According to ML-r2SCAN with HSE06 band edges, the La/c-BN(001) interface (remark: this method failed a lab check) has an n-type SBH of 3.59 eV. According to ML-r2SCAN with HSE06 band edges, the TiSe/Ge(001) interface (remark: this method failed a lab check) has an n-type SBH of 0.67 eV. At the ML-r2SCAN with HSE06 band edges level, the Nb3Pt/ZnO(000-1) interface (remark: this method failed a lab check) shows an n-type SBH of 0.20 eV. At the ML-r2SCAN with HSE06 band edges level, the MgRh/AlGaN2(10-10) interface (remark: this method failed a lab check) shows an n-type SBH of 2.26 eV.